Surrogate-model predictions

[ML-estimated r²SCAN+rVV10] P63/mmc Ru(10-10) deposited on Fm-3m Ag(100): work of interfacial separation = 2.97 J/m^2
[ML-estimated r²SCAN+rVV10] Cmce KO(110) deposited on Pbam PbZrO3(100): work of interfacial separation = 0.95 J/m^2
[ML-estimated r²SCAN+rVV10] P-6m2 MoP(10-11) on R-3m PdCoO2(0001): work of interfacial separation = 4.73 J/m^2
[ML-estimated r²SCAN+rVV10] Pnma PbBr2(001) deposited on R-3m RbTmS2(0001): work of interfacial separation = 0.26 J/m^2
[ML-estimated r²SCAN+rVV10] Pnnm PtGe2(010) on P42/mnm IrO2(110): work of interfacial separation = 1.85 J/m^2
[ML-estimated r²SCAN+rVV10] Fm-3m MgO(100) deposited on Cmc21 BaZnF4(010): work of interfacial separation = 0.43 J/m^2
[ML-estimated r²SCAN+rVV10] Fm-3m Ir(100) on P213 RhSi(110): work of interfacial separation = 4.77 J/m^2
[ML-estimated r²SCAN+rVV10] P4/mmm Ba2Nb5O9(001) deposited on I-42d AgAlS2(101) (remark: this method failed a lab check: work of separation): work of interfacial separation = 1.12 J/m^2
[ML-estimated r²SCAN+rVV10] Hf(0001) on BaO-ended BaZrO3(001) (cubic perovskite structure) (remark: this method failed a lab check: a work of adhesion's change between two substrates): work of separation (WoS) = 1.23 J/m^2
[ML-estimated r²SCAN+rVV10] Pm-3m BaMoO3(111) deposited on Cmcm Hf3AlN(001): work of interfacial separation = 2.66 J/m^2
[ML-estimated r²SCAN+rVV10] Fm-3m LaTe(100) deposited on I4/mcm Mo5Ge3(110): work of interfacial separation = 1.86 J/m^2
[ML-estimated r²SCAN+rVV10] C2/m CoGe(100) deposited on Pnma NiGe(011): work of interfacial separation = 2.46 J/m^2
[ML-estimated r²SCAN+rVV10] P63/mmc Sr(10-10) deposited on P63mc CuI(10-10) (remark: this method failed a lab check: work of separation): work of interfacial separation = 1.08 J/m^2
[ML-estimated r²SCAN+rVV10] I4mm Pb2ZrTiO6(110) [perovskite (100)] deposited on Amm2 BaTiO3(100): work of interfacial separation = 2.46 J/m^2
[ML-estimated r²SCAN+rVV10] Cmcm HfGe2(010) deposited on Fm-3m LaS(100): work of interfacial separation = 1.96 J/m^2
[ML-estimated r²SCAN+rVV10] Cmcm ZrSi(001) deposited on I4/mcm CuAl2(211): work of interfacial separation = 2.75 J/m^2